Rough figures, taken from calculations and perturbed at random

Formula, System, Functional, Remark, Transition level below conduction band (+4/+1) [eV]
wurtzite AlN, C on N's site next to interstitial H, approximate HSE06, C_N–H_i(+4) may not be converged, 4.63